Ba2La13Sb8O7 in I41/amd by ML-r²SCAN → formation energy per atom -2.3 eV/atom
AgIrBa5 in #15 by ML-vdW-DF3-opt2 → formation energy per atom -0.1 eV/atom
In0.75Ga0.25As0.1875P0.8125/Al0.625In0.375P, coherently strained to (001)-oriented GaP by ML-HSE06 + SOC (remark: this method failed a lab check) → conduction band offset ΔEc (positive if lower in In0.75Ga0.25As0.1875P0.8125) 0.0 eV
alumina covered by IrTa, interfacial oxygen 4.5 nm⁻² by ML-r²SCAN (remark: a learned potential made the glass) → work of separation W_sep without relaxation 2.8 J m⁻²
Rh(111) on YTaO4(−111) (M′-fergusonite structure) by ML-r²SCAN+rVV10 (remark: this method failed a lab check) → W_sep 1.3 J m⁻²
Ga6Sr5O14 in #36 by ML-r²SCAN → r2SCAN high-frequency relative permittivity 3.2
HgAg2GeSe4 in #121, Ag vacancy defect by ML-r²SCAN+rVV10 with HSE06 band edges (remark: further charges may be stable) → transition level ε(0/−) measured from the VBM 0.0 eV
(110) Zr7Fe surface in #71 by ML-r²SCAN → surface energy 1.7 J m⁻²
Si0.11As0.3Se0.27S0.32 glass by ML-r²SCAN with HSE06's shift (remark: a learned potential made the glass; this method failed a lab check) → estimated E_Tauc 1.9 eV
antimony telluride (0001)/BST50 (100) [perovskite (110)] heterointerface by ML-r²SCAN+rVV10 with HSE06 band edges → valence band offset ΔEv (positive if lower in BaSrTi2O6) 2.3 eV
Ge0.3Sm0.7S2/gallium nitride by ML-r²SCAN with hybrid band edges (remark: a learned potential made the glass; this method failed a lab check; 4f levels left out) → CBO (Sm0.7Ge0.3S2 minus GaN) 1.1 eV
BaGe6 deposited on silicon (110), with H segregated at the interface by ML-r²SCAN → areal energy density of the interface 0.3 J m⁻²
(102) AlCuSi2As4 surface in #121 by ML-r²SCAN → VBM depth below vacuum 5.0 eV
Pd impurity in Mo at T = 550 K by ML-r²SCAN → grain-boundary segregation free energy ΔG_seg -1.2 eV
SrPClO2F2 in #15 by ML-r²SCAN+U → formation energy per atom -3.0 eV/atom
amorphous SiO2/HfO2 with an oxide layer of 50% Dy and 50% Ti, at 3.6×10¹⁴ cations/cm² by ML-r²SCAN (remark: a learned potential made the glass; this method failed a lab check; the HfO2 is largely crystalline) → ΔVT -0.19 V
Be2CdMgTe4 in #82 by ML-r²SCAN → formation energy per atom -0.6 eV/atom
Al27NaCu8As18Se18 in #115 by ML-r²SCANh → estimated VBM–CBM gap 1.9 eV
GaSb0.9375As0.0625/Ga0.875In0.125Sb, coherently strained to (001)-oriented AlSb by ML-HSE06 + SOC (remark: this method failed a lab check) → valence band offset ΔEv (positive if lower in In0.125Ga0.875Sb) 0.0 eV
TaCO4 in #12, Br dopant on an O site by ML-HSE06 (remark: further charges may be stable) → transition level ε(+/0) measured from the VBM 3.2 eV
Ga0.625In0.375As/zinc selenide, coherently strained to (001)-oriented GaAs by ML-HSE06 + SOC (remark: this method failed a lab check) → valence band offset ΔEv (positive if lower in ZnSe) 1.1 eV
gallium nitride/In0.3125Al0.5625Ga0.125N, coherently strained to (10−10)-oriented GaN by ML-HSE06 + SOC (remark: this method failed a lab check) → conduction band offset ΔEc (positive if lower in GaN) -0.3 eV
titanium aluminide (101)–Ti-ended Ti2GaC (0001) interface by ML-r²SCAN+rVV10 (remark: this method failed a lab check) → W_sep 4.2 J m⁻²
PtPd5Sc4 in #12 by ML-r²SCAN → ωp 3.6 eV